| compound | symmetry | system | method | E_f [eV] |
|---|---|---|---|---|
| Mg16VSnSe9O9 | I4/mmm | neutral vacant O site, under oxygen-rich conditions | ML-DFT (r2SCAN) | 6.0 |
| In3AsS3 | Pmm2 | neutral S vacancy, S-rich | ML-DFT (r2SCAN) | 1.4 |
| SmScGaTl | F-43m | neutral vacant Sm site, under samarium-rich conditions | ML-DFT (r2SCAN) | 1.3 |
| NaAlFeGe2Se3 | P-3m1 | neutral vacant Se site, under selenium-rich conditions | ML-hybrid DFT (HSE06) | 3.2 |